Estimated by a model fitted to DFT

[estimated HSE06] beta-Ga2O3, Cl_i–W_Ga pair: E_bind (W_Ga× + Cl_i× -> (W_Ga–Cl_i)×, > 0 is attractive) = 0.88 eV
[surrogate HSE06] C (space group #227), Mn_i–Be_C pair: E_bind (Be_C′ + Mn_i•• -> (Be_C–Mn_i)•, > 0 is attractive) = 5.35 eV
[ML-estimated HSE06] wurtzite ZnO (space group P63mc), C on Zn's site next to interstitial Ni: E_bind (C_Zn•• + Ni_i× -> (C_Zn–Ni_i)••, > 0 is attractive) = 1.21 eV
[ML-predicted HSE06] m-ZrO2, Sn_Zr–Cd_Zr pair: E_bind (Cd_Zr• + Sn_Zr• -> (Cd_Zr–Sn_Zr)••, > 0 is attractive) = 0.15 eV
[estimated HSE06] HfZrO4 (space group Pc), Al on Hf's site next to Li on Zr's site, an ordered alloy: E_bind (E_F at midgap, > 0 is attractive) = -0.11 eV
[surrogate HSE06] cubic Y2O3, Ni_i–Ge_Y pair: E_bind (neutral defects, > 0 is attractive) = 1.44 eV
[estimated HSE06] tetragonal GeO2, Sb_Ge–Ca_Ge pair: E_bind (neutral defects, > 0 is attractive) = 3.38 eV
[estimated HSE06] zinc-blende InP (space group F-43m), B on In's site next to Fe on In's site: E_bind (B_In× + Fe_In′ -> (B_In–Fe_In)′, > 0 is attractive) = -0.06 eV
[estimated HSE06] 4H-SiC (space group #186), vanadium-for-Si substitution next to an Ag-for-Si substitution: E_bind (neutral defects, > 0 is attractive) = 1.11 eV
[ML-HSE06] cassiterite (SnO2), Mn_Sn–Cd_Sn pair: E_bind (Cd_Sn′ + Mn_Sn• -> (Cd_Sn–Mn_Sn)×, > 0 is attractive) = 1.45 eV
[ML-HSE06] GaN, Zn_Ga–Br_N pair: E_bind (neutral defects, > 0 is attractive) = 3.85 eV
[ML-predicted HSE06] GaP, Sn_Ga–S_P pair: E_bind (E_F at the CBM, > 0 is attractive) = 0.32 eV
[estimated HSE06] Si, Au_Si–Ag_Si pair: E_bind (Ag_Si× + Au_Si• -> (Ag_Si–Au_Si)•, > 0 is attractive) = 1.63 eV
[ML-predicted HSE06] α-Al2O3 (space group R-3c), Sr on Al's site next to interstitial N: E_bind (Sr_Al′ + N_i× -> (Sr_Al–N_i)′, > 0 is attractive) = 0.31 eV
[surrogate HSE06] zinc-blende CdTe (space group F-43m), P on Cd's site next to Zr on Cd's site: E_bind (E_F at midgap, > 0 is attractive) = -0.23 eV
[ML-HSE06] quartz (SiO2) (space group #154), F_i–Zn_Si pair: E_bind (Zn_Si′′ + F_i′ -> (Zn_Si–F_i)′′′, > 0 is attractive) = -1.37 eV
[ML-HSE06] GaAs, Hf_Ga–B_Ga pair: E_bind (E_F at the CBM, > 0 is attractive) = 0.03 eV
[estimated HSE06] InGaZnO4 (space group #10), Zn_O–Ga_In pair, an ordered alloy: E_bind (neutral defects, > 0 is attractive) = 0.87 eV
[ML-predicted HSE06] ZnSe, Ti_Zn–C_Zn pair: E_bind (E_F at the CBM, > 0 is attractive) = 0.37 eV
[surrogate HSE06] zinc-blende Si0.5Ge0.5, Na_i–C_i pair, an ordered alloy: E_bind (neutral defects, > 0 is attractive) = 1.12 eV
[surrogate HSE06] hexagonal La2O3, Zn_La–Te_O pair: E_bind (Te_O•••••• + Zn_La• -> (Te_O–Zn_La)•••••••, > 0 is attractive) = 2.63 eV
[estimated HSE06] bixbyite In2O3 (space group Ia-3), Al on In's site next to Ta on In's site: E_bind (Al_In× + Ta_In•• -> (Al_In–Ta_In)••, > 0 is attractive) = 0.11 eV
[ML-predicted HSE06] monoclinic HfO2 (space group P21/c), Sn on Hf's site next to interstitial C: E_bind (neutral defects, > 0 is attractive) = 0.42 eV
[estimated HSE06] 2H-MoS2 (space group #194), V_S–Zr_Mo pair: E_bind (neutral defects, > 0 is attractive) = 0.52 eV
[ML-predicted HSE06] Ge, F_Ge–C_Ge pair: E_bind (C_Ge× + F_Ge• -> (C_Ge–F_Ge)•, > 0 is attractive) = 0.91 eV
[ML-HSE06] ZnTe, Ni_Zn–Al_Zn pair: E_bind (neutral defects, > 0 is attractive) = 1.47 eV
[estimated HSE06] α-SnO (space group #129), N_i–Fe_i pair: E_bind (neutral defects, > 0 is attractive) = 1.89 eV
[ML-predicted HSE06] AlAs, Ca_Al–Be_Al pair: E_bind (neutral defects, > 0 is attractive) = 0.63 eV
[surrogate HSE06] CuAu-type In0.5Ga0.5As, Ni_i–Sn_In pair, an ordered alloy: E_bind (E_F at the VBM, > 0 is attractive) = -0.17 eV
[estimated HSE06] anatase (TiO2), C_i–V_O pair: E_bind (V_O•• + C_i× -> (V_O–C_i)••, > 0 is attractive) = 0.93 eV
[estimated HSE06] AlN, K_Al–As_Al pair: E_bind (neutral defects, > 0 is attractive) = 5.24 eV
[ML-estimated HSE06] HfSiO4 (space group #141), P_Hf–N_O pair: E_bind (neutral defects, > 0 is attractive) = 3.92 eV